Predictions of a model fitted to DFT for possibly hypothetical materials (not calculations):

ML-r2SCAN+rVV10 gives Os(0001) on TaN-ended Ta2N(−12−11) (ε-Fe2N structure) (remark: this method failed a lab check) a work of separation of 5.18 J/m^2.
ML-r2SCAN+rVV10 with HSE06 band edges predicts that a film of Ta(110) on Hf-terminated SrHfO$_{3}$(101) has a Schottky barrier Φ$_{n}$ of 1.94 eV.
ML-r2SCAN+rVV10 with HSE06 band edges predicts that a film of tetragonal AlGaAs$_{2}$(112) [zincblende (110)] on monoclinic Zn$_{3}$Mo$_{2}$O$_{9}$(001) has a valence band step from the substrate to the film of 2.62 eV.
ML-r2SCAN meta-GGA gives the (310) surface of CdSb2 (space group I41/amd) a workfunction of 4.45 eV.
ML-r2SCAN meta-GGA predicts that non-crystalline Ba$_{0.41}$Zr$_{0.29}$Y$_{0.17}$Ti$_{0.13}$O$_{1.505}$ (remark: a learned potential made the glass) has a static dielectric constant of 17.0.
ML-r2SCAN meta-GGA predicts that amorphous Mg67Ta23Si10 oxide (remark: a learned potential made the glass) has a formation energy per atom of -2.93 eV/atom.
ML-r2SCAN meta-GGA gives Ca1 Cd1 Mg2 S4 (space group I-42m, #121) an isotope-pure κ$_{ph}$ at T = 300 K, averaged over directions (BTE, r2SCAN) of 6.6 W m⁻¹ K⁻¹.
ML-r2SCAN+rVV10 with HSE06 band edges gives a substitutional Pt impurity at the Ga site in At1 Cu1 Ga1 Te1 (space group Cc, #9) (remark: further charges may be stable) a (−1/0) charge transition level above the VBM of 0.46 eV.
ML-DD-RSH-CAM gives a substitutional Ga impurity at the Sn site in ordered ZnSn$_{0.5}$Si$_{0.5}$P$_{2}$ (space group I-4, #82) (remark: further charges may be stable) a (−1/0) charge transition level above the VBM of 0.03 eV.
ML-r2SCAN+rVV10 predicts that a film of Cu$_{3}$Au(111) on Mg$_{2}$SiO$_{4}$(100) (remark: this method failed a lab check) has a work of separation of 0.91 J/m^2.
ML-r2SCAN+rVV10 with HSE06 band edges predicts that cubic RuAl(100)/tetragonal InGaAs$_{2}$(112) [zincblende (110)] (remark: this method failed a lab check) has a Schottky barrier Φ$_{n}$ of 0.06 eV.
ML-r2SCAN meta-GGA gives Mo1 O8 Rb1 V1 Zn2 (space group P2$_{1}$/c, #14) a predicted VBM–CBM gap of 3.51 eV.
ML-r2SCAN+rVV10 predicts that a film of CuPd(110) on ZnF$_{2}$(100) (remark: this method failed a lab check) has a work of separation of 0.62 J/m^2.
ML-r2SCAN+U gives Cr2Ni3AgClO10 (space group R3) an effective hole mass of 5.0 mₑ.
ML-r2SCAN meta-GGA gives the (02-21) surface of YPu3O8 (space group R-3m) a ΔE_H* (r2SCAN) of -1.11 eV.
ML-r2SCAN meta-GGA predicts that the (11-21) facet of dimolybdenum nitride (space group P-31m, #162) has a ΔE_O* (r2SCAN) of -1.81 eV.
ML-r2SCAN+rVV10 predicts that Fd-3m LaRh2(110) on P21/m TaSe3(001) (remark: this method failed a lab check) has a work of separation of 2.05 J/m^2.
ML-r2SCAN meta-GGA predicts that ordered LaYSb$_{0.2}$As$_{1.6}$P$_{0.2}$ (space group P1, #1) has a predicted VBM–CBM gap of 0.04 eV.
ML-PBEsol + spin-orbit coupling gives B2 Fe2 Ir1 Y1 (space group R-3m, #166) an electrical resistivity at 300 K of 63 μΩ-cm.
ML-r2SCAN meta-GGA gives Ti4P3 on c-BN(110) an interfacial energy of 3.25 J/m^2.
ML-r2SCAN meta-GGA gives Ca2 Ga1 Ge4 Pt3 (space group P-4m2, #115) a plasma frequency ω$_{p}$ of 5.06 eV.
ML-r2SCAN on a learned potential's paths predicts that V$_{Be}$ migration in Be2 Sc2 Se1 (space group P-6m2, #187) (path: the easiest) has a diffusion barrier of 1.42 eV.
ML-r2SCAN, quasi-harmonic to first order gives ordered In$_{0.9375}$Ga$_{0.0625}$N (space group P-42m, #111) a r²SCAN orientation-averaged coefficient of linear thermal expansion at 300 K of 4.0 ppm/K.
ML-r2SCAN+rVV10 with HSE06 band edges predicts that a substitutional Te impurity at the P site in As3 Ga8 P6 Rb3 (space group P-43m, #215) (remark: further charges may be stable) has a (−1/0) charge transition level above the VBM of 1.45 eV.
ML-r2SCAN meta-GGA predicts that ScAlTiO5 (space group Cc) has an orientation-averaged linear expansion coefficient α(300 K) of 6.1 ppm/K.
an ML model of the study of adsorption in HSE06 (starting from r2SCAN's structures) gives the (11-23) facet of Cu1 Ir1 (space group R-3m, #166) a H adsorption energy (HSE06) of -0.70 eV.
ML-r2SCAN+rVV10 gives Al2 In1 Sb3 (space group Imm2, #44) a shear modulus μ of 29.2 GPa.
ML-r2SCAN meta-GGA gives the (310) facet of ordered Sr$_{1.5}$Ca$_{1.5}$Zr$_{2}$Nb$_{2}$B$_{6}$C$_{9}$ (space group P4/mbm, #127) a specific surface energy of 1.76 J/m^2.
ML-r2SCAN meta-GGA gives the (101) facet of Ta1 V3 (space group Imma, #74) a specific surface energy of 2.72 J/m^2.
ML-r2SCAN+rVV10 with HSE06 band edges gives R-3m Bi2Te3(0001) on Cmcm CsCuO(010), fit 3 a valence band step from the substrate to the film of -0.52 eV.
ML-r2SCAN meta-GGA gives As5 Se9 U2 (space group P6$_{2}$22, #180) a bulk modulus K of 24.2 GPa.
ML-r2SCAN meta-GGA predicts that Ba1 Ge2 Ru2 (space group Fddd, #70) has a plasma frequency ω$_{p}$ of 1.55 eV.